Surrogate-model predictions (not calculations)

β-Al0.25In0.25Ga1.5O3/β-(Al0.625Ga0.375)2O3 heterojunction on β-Al0.75Ga1.25O3(010) | an ML model of a dielectric-dependent hybrid + SOC (remark: this method failed a lab check) | conduction band lineup (second layer measured from the first layer) 1.41 eV
(201)-oriented AuPb2Ba4SeF11 surface (Cmme), from the bulk band edges | ML-HSE06 | IP 4.51 eV
Mg2Sc5PdPt5Au (P3m1) | ML-r²SCAN | ωp 4.27 eV
monolayer GaTe on Td-MoTe2 | ML-r2SCAN+rVV10 | unrelaxed separation energy per unit area 0.22 J m⁻²